Rough figures, taken from calculations and perturbed at random

{"compound": "2H-molybdenum disulphide", "space_group": "#194", "system": "F substituting for S next to an interstitial H atom", "method": "approximate HSE", "Eb (neutral defects, > 0 is attractive) [eV]": 1.32}
{"compound": "zircon (ZrSiO4)", "system": "Al substituting for Si next to Al substituting for Si", "method": "approximate HSE", "Eb (Al_{Si}¹⁻ + Al_{Si}¹⁻ -> (Al_{Si}–Al_{Si})²⁻, > 0 is attractive) [eV]": -0.05}
{"compound": "IGZO", "space_group": "#10", "system": "Mg substituting for Zn next to a Zn antisite on the Ga site, chemically ordered alloy", "method": "approximate HSE", "Eb (Mg_{Zn}⁰ + Zn_{Ga}⁰ -> (Mg_{Zn}–Zn_{Ga})⁰, > 0 is attractive) [eV]": -0.09}
{"compound": "α-gallium(III) nitride", "system": "Be substituting for Ga next to Cd substituting for Ga", "method": "approximate HSE", "Eb (EF = Ev + Eg/2, > 0 is attractive) [eV]": -0.1}
{"compound": "o-hafnia", "space_group": "#29", "system": "Al substituting for Hf next to N substituting for O", "method": "approximate HSE", "remark": "Al_Hf–N_O(+4) has rearranged away from the named sites; the host may rearrange around N_O(+5); N_O(+5) may not be converged", "Eb (Al_{Hf}¹⁻ + N_{O}⁵⁺ -> (Al_{Hf}–N_{O})⁴⁺, > 0 is attractive) [eV]": 3.16}
{"compound": "α-quartz SiO2", "space_group": "P3221", "system": "Al on Si's site next to C on O's site", "method": "approximate HSE", "remark": "Al_Si–C_O(-3) has rearranged away from the named sites; Al_Si–C_O(-3) may not be converged", "Eb (Al_{Si}¹⁻ + C_{O}²⁻ -> (Al_{Si}–C_{O})³⁻, > 0 is attractive) [eV]": -1.62}
{"compound": "rutile germania", "space_group": "#136", "system": "F substituting for O next to Sb substituting for Ge", "method": "approximate HSE", "Eb (F_{O}¹⁺ + Sb_{Ge}¹⁺ -> (F_{O}–Sb_{Ge})²⁺, > 0 is attractive) [eV]": -1.03}
{"compound": "α-aluminum oxide", "space_group": "#167", "system": "C substituting for Al next to the O vacancy", "method": "approximate HSE", "remark": "C_Al–v_O can rearrange into a lower defect", "Eb (C_{Al}¹⁺ + V_{O}⁰ -> (C_{Al}–V_{O})¹⁺, > 0 is attractive) [eV]": 1.23}
{"compound": "diamond cubic silicon", "system": "B substitutional next to an interstitial H atom", "method": "approximate HSE", "Eb (B_{Si}¹⁻ + H_{i}¹⁺ -> (B_{Si}–H_{i})⁰, > 0 is attractive) [eV]": 0.57}
{"compound": "cubic gallium(III) phosphide", "system": "Mg substituting for Ga next to the P vacancy", "method": "approximate HSE", "remark": "v_P can rearrange into a lower defect", "Eb (neutral defects, > 0 is attractive) [eV]": 2.26}
{"compound": "β-gallium(III) oxide", "system": "Be substituting for Ga next to C substituting for O", "method": "approximate HSE", "Eb (neutral defects, > 0 is attractive) [eV]": 1.11}
{"compound": "4H-SiC", "space_group": "P63mc", "system": "Al on Si's site next to interstitial F", "method": "approximate HSE", "Eb (n-type limit, EF = Ec, > 0 is attractive) [eV]": -0.06}
{"compound": "rocksalt magnesia", "system": "Sc substituting for Mg next to Sc substituting for Mg", "method": "approximate HSE", "Eb (Sc_{Mg}¹⁺ + Sc_{Mg}¹⁺ -> (Sc_{Mg}–Sc_{Mg})²⁺, > 0 is attractive) [eV]": -0.89}
{"compound": "ordered Hf0.5Zr0.5O2", "space_group": "#7", "system": "Ga substituting for Hf next to Ti substituting for Hf, chemically ordered alloy", "method": "approximate HSE", "Eb (Ga_{Hf}⁰ + Ti_{Hf}⁰ -> (Ga_{Hf}–Ti_{Hf})⁰, > 0 is attractive) [eV]": 0.18}
{"compound": "zinc-blende GaSb", "space_group": "F-43m", "system": "Zn on Ga's site next to Zn on Ga's site", "method": "approximate HSE", "Eb (n-type limit, EF = Ec, > 0 is attractive) [eV]": 0.1}
{"compound": "m-zirconium dioxide", "system": "N substituting for O next to an interstitial H atom", "method": "approximate HSE", "remark": "N_O–H_i(+5) may not be converged", "Eb (N_{O}⁴⁺ + H_{i}¹⁺ -> (N_{O}–H_{i})⁵⁺, > 0 is attractive) [eV]": -0.89}
{"compound": "diamond-cubic germanium", "space_group": "#227", "system": "As substitutional next to a N substitutional", "method": "approximate HSE", "Eb (As_{Ge}¹⁺ + N_{Ge}¹⁻ -> (As_{Ge}–N_{Ge})⁰, > 0 is attractive) [eV]": 1.09}
{"compound": "tungstenite (tungsten disulphide)", "space_group": "#194", "system": "C substituting for S next to Ta substituting for W", "method": "approximate HSE", "Eb (C_{S}⁰ + Ta_{W}¹⁻ -> (C_{S}–Ta_{W})¹⁻, > 0 is attractive) [eV]": 0.17}
{"compound": "wurtzite aluminum nitride", "space_group": "#186", "system": "Si substituting for Al next to Zr substituting for Al", "method": "approximate HSE", "Eb (Si_{Al}¹⁺ + Zr_{Al}¹⁺ -> (Si_{Al}–Zr_{Al})²⁺, > 0 is attractive) [eV]": -0.64}
{"compound": "cubic yttria", "space_group": "#206", "system": "Ca substituting for Y next to Hf substituting for Y", "method": "approximate HSE", "Eb (Ca_{Y}¹⁻ + Hf_{Y}⁰ -> (Ca_{Y}–Hf_{Y})¹⁻, > 0 is attractive) [eV]": 0.15}
{"compound": "cubic scandia", "space_group": "#206", "system": "Zr substituting for Sc next to the Sc vacancy", "method": "approximate HSE", "Eb (n-type limit, EF = Ec, > 0 is attractive) [eV]": 0.6}
{"compound": "ZB gallium(III) arsenide", "system": "Te substituting for As next to an interstitial H atom", "method": "approximate HSE", "Eb (Te_{As}¹⁺ + H_{i}¹⁻ -> (Te_{As}–H_{i})⁰, > 0 is attractive) [eV]": 0.54}
{"compound": "boron nitride", "space_group": "#216", "system": "C substituting for B next to the N vacancy", "method": "approximate HSE", "remark": "C_B–v_N can rearrange into a lower defect; v_N can rearrange into a lower defect", "Eb (neutral defects, > 0 is attractive) [eV]": 3.26}
{"compound": "zinc-blende InP", "space_group": "F-43m", "system": "Se on P's site next to Sn on In's site", "method": "approximate HSE", "Eb (Se_{P}¹⁺ + Sn_{In}¹⁺ + 2 e⁻ -> (Se_{P}–Sn_{In})⁰, > 0 is attractive) [eV]": -0.34}